Learned estimates of DFT results for known or invented materials:

When a film of In₃Ca on a-Al₂O₃ is calculated with ML-DFT (r2SCAN) (remark: a learned potential made the glass; this method failed a lab check), the eWF is 3.4 eV.
We ran ML-r2SCAN+rVV10 on a zirconium silicon telluride contact to ML germanium selenide and found that its unrelaxed work of adhesion is 0.3 J/m².